About these data: all values are estimated by a machine-learned model of the named method and are neither calculated nor measured. Some random noise has been added.

The entry for the O_i defect in the interfacial region of Pt3In/Si(110) (remark: an idealized interface) records the estimated r2SCAN dopant segregation energy (positive if the dopant prefers the semiconductor interior to every interface site) as about -0.1 eV.
Modelling the complex formed when the Co_i defect joins a single BV defect in germanium with estimated HSE06, one finds that the neutral-interstitial binding energy is 3.8 eV.
For vanadium at an interstitial site immediately neighbouring Co substituting for Cu in cuprite Cu2O, the pair dissociation energy (energy needed to split the neutral pair into isolated neutral defects) expected from estimated HSE06 is 1.22 eV.
At the estimated HSE06 level, the neutral binding energy (referenced to the two isolated neutral defects, positive if pairing is favoured) for a pair of adjacent defects in GeO2 (P3121) comprising P at a site normally held by O and Ba substituting for Ge is 1.9 eV.
Applied to Cu at an interstitial site and substitutional Cd on the Si site in adjacent positions in the SiGe, ordered as zinc blende (the real alloy is random) lattice, estimated HSE06 gives the neutral binding energy (referenced to the two isolated neutral defects, positive if pairing is favoured) as about 1.78 eV.
Estimated r2SCAN | Ga on the Si sublattice at the SiGe3(001) face beneath a layer of amorphous Hf0.7Ga0.3O1.85 (remark: an idealized interface; a learned potential made the glass) | segregation energy (minimum dopant energy over interface sites minus its energy within the semiconductor) | -0.1 eV
Next is As substituting for Si at the interface between Nb and SiGe(001) (remark: an idealized interface), where estimated r2SCAN puts the best-site segregation energy at -1.2 eV.
For Ag(111) on Ti-ended Mn5Si3-type Ti5Si3(10-11) with 2.5 O atoms per square nanometre between them (remark: not checked against measurements), estimated r2SCAN gives the work of adhesion (energy per area to part the interface into relaxed surfaces, leaving the impurity where the energy is lower) as 1.5 J/m².
Checked the estimated HSE06 pair binding energy for the first-neighbour pair formed by a single Nb atom replacing Si and one Bi atom in place of a host Ge atom in SiGe, ordered as zinc blende (the real alloy is random) (remark: all defects neutral) and got 1.8 eV.
For a system consisting of B at a site normally held by Zn and an empty Ga lattice site side by side in InGaZnO4 (P2/m), the estimated HSE06 binding energy (drop in energy from two distant neutral defects to one neutral pair) is 3.0 eV.
Applied to a substitutional S atom at the interface of amorphous Y0.8Al0.2O1.5 on Si(001) (remark: an idealized interface; a learned potential made the glass), estimated r2SCAN gives the best-site segregation energy (interface minus semiconductor interior) as about -1.4 eV.
Here the relaxed work of separation (impurity left on the energetically preferred surface) for an interface holding B at 0.83 monolayer coverage between Mo(110) and LaAlO3(10-14) (rhombohedral perovskite structure) (remark: not checked against measurements) is given by estimated r2SCAN as 1.35 J/m2.
Evaluating the solute segregation energy (energy with the dopant at its preferred interface site less that with it in the semiconductor) for one Cr atom in an interstitial position at the interface of Ge(110) with an overlayer of Er3Si5 (remark: an idealized interface) with estimated r2SCAN gives -2.9 eV.
